Estimates, from a fitted model

Recall: the ML-estimated C11 of BiCl6Cs2Li is 32.3 GPa. Recall: the ML-estimated C11 of Cs3O14V5 is 71 GPa. Recall: the ML-estimated C11 of Ca0.15Cu0.85Bi2O4 is 105 GPa. Recall: the ML-estimated C11 of InAsSe4 is 31.9 GPa.